ML estimates for possibly hypothetical materials (not simulated directly)

ML-r²SCAN+rVV10 gives C6 O7 Si8 [P3̄1m] an average electron effective mass of 0.74 mₑ.
ML-r2SCAN predicts that Ir5 Ta1 Ti6 [Immm] has an estimated VBM–CBM gap of 0.00 eV.
ML-r²SCAN+rVV10 gives amorphous Zr₁₄Si₁₅Te₇₁ (at.%) (remark: a learned potential made the glass) a ΔE_form of -0.16 eV/atom.
ML-r2SCAN predicts that the (211) surface plane of Os2 Si1 [Fm3̄m] has a work function of 4.98 eV.
ML-r2SCAN predicts that Ge1 O4 Tl2 [Ima2] has an E_form of -1.21 eV/atom.
ML-r²SCAN+U predicts that LaGd2AcCu2SiO10 [P21] has an estimated VBM–CBM gap of 1.75 eV.
ML-r2SCAN gives the (11̄0) surface plane of CoH₄C₆O₃ [P1̄] a surface energy γ of 0.10 J/m².
ML-r2SCAN predicts that Sn3BiNiNb3O13 [P1] has an E_form of -2.12 eV/atom.